Estimated by a model fitted to DFT

SiC, substitutional W on the Si sublattice diffusing with a Si vacancy in the +1 charge state, 3C by surrogate HSE06 => rate-limiting migration barrier 5.58 eV
MgO (Fm-3m), nearest-neighbor pair of C replacing an O atom and B in place of one Mg atom by surrogate HSE06 => pair binding energy (B_Mg(+1) + C_O(+4) → B_Mg–C_O(+5)) 2.46 eV
sapphire (Al2O3), interstitial H atom and the Li-on-Al substitution side by side by surrogate HSE06 (remark: shallow levels aren't counted) => thermodynamic charge transition level (-1/-3) from the valence band 6.66 eV
zinc-blende InP (F-43m, no. 216), pair made of vanadium in an interstitial position and a Ge dopant on an In site by ML-predicted HSE06 => E_bind for (Ge(In)–vanadium(i)) (q = +3) formed from Ge(In) (q = +1) + vanadium(i) (q = +2) (positive if bound) -0.5 eV
wurtzite AlN, Hf substituting for Al paired with a C atom at an interstitial site by estimated HSE06 => complex binding energy with E_F at the conduction band's bottom 1.59 eV
diamond, magnesium substituting for carbon paired with a chlorine interstitial by ML-estimated HSE06 => reaction energy gain for Mg_C(-1) + Cl_i(0) → Mg_C–Cl_i(-1) 4.36 eV
rutile GeO2, S on interstitial sites, q = +2 by ML-predicted r2SCAN => migration barrier 1.48 eV
c-Si, Si_i defect paired with the Mn_i defect at nearest-neighbour distance by ML-estimated HSE06 (remark: shallow levels aren't counted) => ε(0/-1) − E_V 1.13 eV